Approximate values: calculated results with some random noise added.

Result for N replacing P at the interface between In$_{0.5}$Al$_{0.5}$P and the In$_{0.5}$Ga$_{0.5}$P(001) substrate (1.55×10¹⁴ atoms/cm²), approximate r²SCAN level, energy to transfer the dopant from the In$_{0.5}$Ga$_{0.5}$P interior to the interface: -0.62 eV.
Our approximate r²SCAN estimate of the energy to transfer the dopant from the Al$_{0.25}$Ga$_{0.75}$As interior to the interface for Sb replacing As at the interface between Al$_{0.25}$Ga$_{0.75}$As and the GaAs(001) substrate (1.56×10¹⁴ atoms/cm²) is 0.0 eV.
Modelling Se substituting for Ge or Si at the interface between Si$_{0.5}$Ge$_{0.5}$ and the Ge(001) substrate (1.55×10¹⁴ atoms/cm²) (remark: the alloy is an ordered stand-in) with approximate HSE06, one finds that the E$_{seg}$ (from bulk Ge) is about -0.21 eV.
Here the E$_{seg}$ (from bulk Si) for In incorporated on Ge or Si sites at the boundary between the Ge layer and the underlying Si(111) (1.95×10¹⁴ atoms/cm²) is given by approximate r²SCAN as -0.4 eV.
The approximate r²SCAN value of the E$_{seg}$ (from bulk Si) for substitutional As on Ge or Si sites at the Si$_{0.75}$Ge$_{0.25}$/Si(001) interface (1.69×10¹⁴ atoms/cm²) (remark: the alloy is an ordered stand-in) is about -0.05 eV.
In approximate HSE06, the energy to transfer the dopant from the GaN interior to the interface associated with Te in place of N at the interface of Al0.25Ga0.75N on GaN(0001) (2.85×10¹⁴ per cm²) is -0.05 eV.
Property: E$_{seg}$ (from bulk Si); system: Na as an interstitial at the interface of Ge on Si(111) (1.95×10¹⁴ per cm²); approximate HSE06 value: about -0.2 eV.
